Surrogate-model predictions

surrogate r2SCAN+rVV10 gives Hf5Ge3(10-11)/Ca2AsI(0001) (remark: this method failed a lab check: work of separation) a W_sep of 0.45 J/m^2.